At the ML-DFT-r2SCAN level, Ca2GaMnS5 (P1) shows an average electron effective mass of 1.66 m₀.
According to ML-r2SCAN+rVV10, R-3c AlF3(01-12) on Fm-3m CsF(100) (remark: this method failed a lab check) has a separation work of 0.15 J/m^2.
According to ML-DFT-r2SCAN, Ir and Sn on each other's sites in Ir3Sn2 (Cmcm) (charge: 0) has a total energy change on exchanging the positions of two nearby atoms of 2.21 eV.
According to ML-DFT-r2SCAN, the (110) face of FGdPt4 (F-43m) has a surface energy σ of 1.34 J/m^2.